Estimates, from a fitted model

Columns: ML-estimated band gap energy [electron-volts]; ML-estimated average volume per atom [Å³]; ML-estimated formation enthalpy [eV/at.]
AuPS₃Se, 1.83 26 -0.17
K₀.₉₈Cs₀.₀₂Ag₃Se₂, 0.97 24 -0.50
GaSb₀.₆₁As₀.₃₉, 0.71 26 -0.29
TlCl₀.₁Br₀.₉, 2.76 32 -0.9
BaSn₀.₈₆Fe₀.₁₄O₃, 2.81 13.9 -2.5
Cu₂H₃K₀.₂O₁₀Rb₀.₈S₂, 3.09 11.1 -1.4
HfLi₂O₆Se, 4.28 10.5 -2.2
Ga₅Na₃O₁₀Zn, 3.68 13.0 -2.1